# Learned estimates of DFT results for possibly hypothetical materials

ML-r2SCAN run on SrZnHf2N4 (Cmcm) finished: negative ratio of transverse to axial strain = 0.238
ML-r2SCAN run on Sr3Ga2N4 (C2/c) finished: negative ratio of transverse to axial strain = 0.261
ML-r2SCAN run on RhAsS (Pca21) finished: negative ratio of transverse to axial strain = 0.232
ML-r2SCAN run on BaNiSi2Al2 (Cmcm) finished: negative ratio of transverse to axial strain = 0.238
ML-r2SCAN run on Fe3Co10P6Rh5 (P3m1) finished: negative ratio of transverse to axial strain = 0.318
ML-r2SCAN+rVV10 run on Ge5Te6 (P-3m1) finished: negative ratio of transverse to axial strain = 0.331
ML-r2SCAN run on Ni30Bi5As3Se2 (I-4m2) finished: negative ratio of transverse to axial strain = 0.339
ML-r2SCAN run on Pt3NbAs8 (Imm2) finished: negative ratio of transverse to axial strain = 0.286
ML-r2SCAN run on Tb2La3Si7 (P-62m) finished: negative ratio of transverse to axial strain = 0.250
ML-r2SCAN run on Cs2Nd3Si2Se8I3 (Cmm2) finished: negative ratio of transverse to axial strain = 0.271
ML-r2SCAN+rVV10 run on Mg2ZnGa6S12 (I-4) finished: negative ratio of transverse to axial strain = 0.262
ML-r2SCAN run on Hf3ZnN2 (P63/mmc) finished: negative ratio of transverse to axial strain = 0.242
ML-r2SCAN run on Mg3Ni4ScTi8O24 (R3) finished: negative ratio of transverse to axial strain = 0.298
ML-r2SCAN run on Mg3SrGa2 (P4/mmm) finished: negative ratio of transverse to axial strain = 0.241
ML-r2SCAN run on Sc4Cr2In3Co14Mo (C2/m) finished: negative ratio of transverse to axial strain = 0.324
ML-r2SCAN run on SrHfZr2N4 (R3m) finished: negative ratio of transverse to axial strain = 0.218
ML-r2SCAN run on TbRh3Si2 (P6/mmm) finished: negative ratio of transverse to axial strain = 0.259
ML-r2SCAN run on Sc2CoRu (P4/mmm) finished: negative ratio of transverse to axial strain = 0.270
ML-r2SCAN run on Gd2ZrZn3 (P-3m1) finished: negative ratio of transverse to axial strain = 0.289
ML-r2SCAN run on Ca2CoIrAl2N2 (P-4m2) finished: negative ratio of transverse to axial strain = 0.274
ML-r2SCAN run on Zn2InPN4 (Pmn21) finished: negative ratio of transverse to axial strain = 0.291
ML-r2SCAN run on Co5ZnS (P4/mmm) finished: negative ratio of transverse to axial strain = 0.312
ML-r2SCAN+rVV10 run on SnGe2Te3 (P3m1) finished: negative ratio of transverse to axial strain = 0.211
ML-r2SCAN run on Sc3Ga2Al4 (C2/m) finished: negative ratio of transverse to axial strain = 0.191